Estimates for ideal, clean interfaces

Crystal  Method  Remark  Result
tetragonal AlGaAs₂ (112) [zincblende (110)] covered by trigonal BaMg₂Bi₂ (101̄1)  ML-predicted r2SCAN+rVV10  -  work of interfacial separation 0.59 J/m2
rhombohedral Sb₂Te₂Se (0001) covered by cubic beryllium selenide (111)A  ML-predicted r2SCAN+rVV10  -  work of interfacial separation 0.29 J/m2
scandium (0001) deposited on rock salt-structured tantalum nitride (001)  ML-predicted r2SCAN+rVV10  this method has passed no lab check, and failed one on pairs that react  work of separation (WoS) 3.17 J/m2
P-AuBr (001) covered by fcc cobalt (100)  ML-predicted r2SCAN+rVV10  this method failed a lab check: work of separation  work of interfacial separation 0.88 J/m2
AgMg (110) deposited on titanium monosilicide (210)  ML-predicted r2SCAN+rVV10  this method has passed no lab check, and failed one on pairs that react  work of separation (WoS) 1.98 J/m2
wurtz-stannite Cu₂HgSiS₄ (010) covered by cubic iron (110)  ML-predicted r2SCAN+rVV10  this method failed a lab check: work of separation  work of interfacial separation 1.97 J/m2
Pm-3m YMg(110) on R-3c Ga2O3(01-12)  ML-predicted r2SCAN+rVV10  this method failed a lab check: work of separation  work of interfacial separation 2.67 J/m2
fcc copper (100) covered by cubic LaNi₂ (100)  ML-predicted r2SCAN+rVV10  -  work of interfacial separation 3.27 J/m2
hexagonal lanthanum fluoride selenide (101̄2) covered by ilmenite-type calcium stannate (101̄4)  ML-predicted r2SCAN+rVV10  -  work of interfacial separation 1.45 J/m2
cubic lanthanum nitride (100) covered by monoclinic Nb₂Se (100)  ML-predicted r2SCAN+rVV10  this method failed a lab check: work of separation  work of interfacial separation 1.3 J/m2
Pd(001) on Mo2C(110) (ζ-Fe2N structure)  ML-predicted r2SCAN+rVV10  this method has passed no lab check, and failed one on pairs that react  work of separation (WoS) 4.21 J/m2
fcc silver (110) covered by delafossite PtCoO₂ (011̄2)  ML-predicted r2SCAN+rVV10  -  work of interfacial separation 1.62 J/m2